Read every value below as a machine-learned estimate of what the stated method would give, not as a calculation or measurement. Some random noise has been added.

ML-predicted r²SCAN | a film of CuAu(101) on tetragonal zirconia-structured ZrO2(001) with 7.0 oxygen atoms per square nanometre at the interface (remark: not checked against measurements) | relaxed work of separation | 0.9 J/m2
For reference, the ML-predicted r²SCAN work of adhesion (energy per area to part the interface into relaxed surfaces, leaving the impurity where the energy is lower) for Sc(0001) in contact with TaN-terminated ε-TaN-structured TaN(0001) across an interface containing oxygen at a dose of 4.3e14 cm^-2 (remark: not checked against measurements) is 4.7 J/m2.
In the case of the Au(001)/TaB(101) junction incorporating a sheet density of 2.5e14 carbon atoms per cm² (remark: not checked against measurements), the relaxed separation energy per unit area from ML-predicted r²SCAN is about 2.19 J/m2.
For S-terminated Ti2SC(0001) coated with W(110), with 4.5 atoms/nm² of chlorine at the boundary (remark: this method has passed no lab check, and failed one on pairs that react), the ML-predicted r2SCAN+rVV10 work of separation (relaxed, with the impurity staying on whichever surface gives the lower energy) is 0.4 J/m2.
ML-predicted r²SCAN | the Mo(110)-on-W2C(111) interface carrying chromium at 1/4 monolayer coverage (remark: not checked against measurements) | film-substrate work of separation (including relaxation, with the impurity remaining on the surface where it is more stable) | 4.6 J/m2
When BaO(001) covered first with sulfur at a coverage of 2/3 ML and then with Na(110) (remark: not checked against measurements) is treated with ML-predicted r²SCAN, the work of separation is 0.08 J/m2.
As for the Y(0001)/Ta2C(01-11) interface after the addition of 8.6 fluorine atoms per square nanometre (remark: this method has passed no lab check, and failed one on pairs that react), the work of separation (relaxed, with the impurity staying on whichever surface gives the lower energy) with ML-predicted r2SCAN+rVV10 comes out at 2.31 J/m2.
Question: For Ni(111) deposited over boron impurities at 1.3e15 cm⁻² on KTaO3(110) (remark: this method failed a lab check: a work of adhesion's change between two substrates), what is the relaxed separation work (lower of the values for leaving the impurity on the film or on the substrate) in ML-predicted r2SCAN+rVV10? Answer: 1.5 J/m2.
If ML-predicted r2SCAN+rVV10 is used for a layer of RuAl(110) on a substrate of W2C(101) with 5.9 carbon atoms per square nanometre sandwiched between them (remark: this method has passed no lab check, and failed one on pairs that react), the resulting interfacial work of separation (both surfaces relaxed, impurity retained by the one that binds it more strongly) is 3.7 J/m2.
The relaxed separation energy per unit area for the Ag(001)/Ta-terminated Ta2AlC(0001) junction incorporating 0.45 ML of nitrogen (remark: this method has passed no lab check, and failed one on pairs that react), according to ML-predicted r2SCAN+rVV10, is about 2.0 J/m2.
If you need the film-substrate work of separation (including relaxation, with the impurity remaining on the surface where it is more stable) for Sb(0001) on ZrO2-terminated BaZrO3(001) with 2.4 atoms/nm² of oxygen between them (remark: this method failed a lab check: a work of adhesion's change between two substrates), ML-predicted r2SCAN+rVV10 gives 0.4 J/m2.
We report the ML-predicted r2SCAN+rVV10 relaxed adhesion energy (work per area to split the interface, minimized over which surface keeps the impurity) for Bi(0001) deposited over titanium at an areal density of 4.0 nm^-2 on rutile-structured SiO2(110) (remark: this method failed a lab check: a work of adhesion's change between two substrates) as 0.83 J/m2.
ML-predicted r²SCAN work of separation after relaxation for La-terminated La2SiO5(010) coated with In(101), with nitrogen at a dose of 1.1e15 cm^-2 at the boundary (remark: not checked against measurements): about 0.0 J/m2.
The ML-predicted r²SCAN functional places the film-substrate work of separation (including relaxation, with the impurity remaining on the surface where it is more stable) for Mg(0001) on MgO(001) with 3.1e14 atoms/cm² of chlorine between them (remark: not checked against measurements) at 0.1 J/m2.
The entry for the Bi(0001)/OsB2(110) boundary decorated with hydrogen at an areal density of 9.0 nm^-2 (remark: this method has passed no lab check, and failed one on pairs that react) records the ML-predicted r2SCAN+rVV10 relaxed separation work (lower of the values for leaving the impurity on the film or on the substrate) as 0.7 J/m2.
